Learned estimates of DFT results for real and hypothetical materials.

With ML-r²SCAN, we obtain for the (0001) facet of In2 Mn1 Nb1 Ni4 [R-3m] a surface formation energy of 1.60 J/m^2.
With ML-r²SCAN, we obtain for Ca3Se2S [P21/c] (remark: without LO-TO splitting) a top zone-centre optical mode of 270 cm⁻¹.
Calculations on the (310) surface of AlSi2C2N [Cmc21] with ML-r2SCAN+rVV10 yield an E_vac − E_VBM of 5.45 eV.
With ML-r²SCAN, we obtain for the Sr–Ge antisite pair in strontium orthogermanate [I4/mmm] (charge: 0) a site-exchange energy for two neighboring atoms of 6.93 eV.
With ML-r2SCAN+rVV10 with HSE06 band edges, we obtain for a Ni(100) contact to single-layer PdSe2 (remark: this method failed a lab check) an E_c − E_F at the interface of 1.03 eV.
Calculations on the (113) facet of Al6 Ir2 Sn1 Ti3 [P4/mmm] with ML-RPBE yield a RPBE adsorption energy of H of -0.61 eV.
Calculations on the (111) facet of Ag3 Hg1 Pd1 S6 Ta1 [P-43m] with ML-r2SCAN+rVV10 yield an E_vac − E_VBM of 5.48 eV.
Calculations on the (10-17) facet of Cd1 Rb4 Sb2 [R-3m] with ML-r²SCAN yield a surface formation energy of 0.17 J/m^2.
With ML-HSE06, we obtain for Ge1 O1 S1 Sr1 [Pbcm] an optical dielectric constant of 4.65.
With ML-r2SCAN+rVV10, we obtain for Cs1 Ir2 Tc2 [I4/mmm] a K_0 of 71 GPa.
Calculations on Ag1 N1 Y3 [Cmcm] with ML-r²SCAN yield an average linear thermal expansion coefficient at 300 K of 10.5 ppm/K.
With ML-DD-RSH-CAM, we obtain for Se vacancy in Cu2Al2TeSe3 [C2] (remark: further charges may be stable) an acceptor level (0/-) above E_v of 1.71 eV.